Estimated by a model fitted to DFT

theta-Al2O3 (space group C2/m), complex of substitutional Be on the Al sublattice and a Cr interstitial
functional: ML-predicted HSE06
remark: shallow levels aren't counted
energy of the +1/0 transition above the valence band top: 3.48 eV

zinc-blende SiGe, F atom at an interstitial site paired with a Ni_i interstitial, an ordered alloy
functional: estimated HSE06
remark: shallow levels aren't counted
0/-1 charge-state transition energy above the VBM: 0.42 eV

fluorite CaF2, interstitial F atom and Sn on the Ca sublattice on neighbouring sites
functional: ML-estimated HSE06
remark: shallow levels aren't counted
energy of the -1/-3 transition above the valence band top: 8.82 eV

wurtzite GaN (space group P63mc), 1NN complex of a single Be atom replacing Ga with Cr at an interstitial site
functional: ML-predicted HSE06
remark: shallow levels aren't counted
+1/0 level relative to the VBM: 2.41 eV

β-Ga2O3, interstitial Co as a nearest neighbour of a single Mo atom replacing Ga
functional: estimated HSE06
remark: shallow levels aren't counted
location of ε(+3/+2) above the valence band edge: 2.01 eV

2H-AlN, scandium on the aluminum site complexed with vanadium in an interstitial position
functional: ML-predicted HSE06
remark: shallow levels aren't counted
transition level above valence band (0/-1): 5.18 eV

monoclinic HfO2, complex of lanthanum replacing a hafnium atom and interstitial chromium
functional: surrogate HSE06
remark: shallow levels aren't counted
energy of the -2/-3 transition above the valence band top: 5.68 eV

Cu2O (space group Pn-3m), Cd_Cu-Si_Cu complex
functional: ML-HSE06
remark: shallow levels aren't counted
(+1/0) level measured from the valence band maximum: 1.17 eV